Estimates for ideal, clean interfaces

Calculations on tetragonal HfSiO4(100) on top of cubic BeS(111)A with ML-r2SCAN+rVV10 yield a work of separation W_sep of 1.2 J m-2.
With ML-r2SCAN+rVV10, we obtain for Pm-3m NbIr3(111) on P63/mmc Zr2InN(0001) a work of separation W_sep of 5.4 J m-2.